ML-HSE06 gives monoclinic C8H14B2F8I2 (P21/c) an estimated bandgap of 5.1 eV.

ML-HSE06 predicts that cubic Rb2LiAlCl6 (Fm-3m) has an estimated bandgap of 5.6 eV.

an ML model of an optimally tuned hybrid predicts that monoclinic Cr2GeO8 (C2/m) has an estimated bandgap of 3.6 eV.

ML-QSGW predicts that orthorhombic IrBeB3 (Pmn21) has an estimated bandgap of 0.5 eV.

ML-HSE06 gives Rb3NbS4 (Pnma) an estimated bandgap of 3.5 eV.

ML-HSE06 gives trigonal La6Sn3S14 (P3) an estimated bandgap of 2.0 eV.

ML-HSE06 gives NaHo3V3Se9 (C2/m) (remark: 4f levels left out) an estimated bandgap of 0.3 eV.

ML-GW (G0W0 from r2SCAN) predicts that monoclinic C9H12O5 (P21) has an estimated bandgap of 7.7 eV.

ML-HSE06 gives trigonal In2ZrF6 (P-3m1) an estimated bandgap of 2.4 eV.

ML-HSE06 predicts that CaCdBe4As4 (P2/m) has an estimated bandgap of 1.1 eV.

ML-HSE06 predicts that monoclinic BiAsSe3 (C2/c) has an estimated bandgap of 1.3 eV.

ML-HSE06 predicts that monoclinic LuScTa2O8 (P2) has an estimated bandgap of 5.8 eV.